# Properties predicted by machine learning for possibly hypothetical materials

With ML-r²SCAN, we obtain for Na3Mg3AuF12 (P1) a phonon free energy at 100 K of 49.1 meV atom⁻¹. Calculations on Ca5SiSb6 (Cmmm) with ML-r²SCAN yield a plasmonic quality factor −ε_1/ε_2 at 633 nm of 0.47.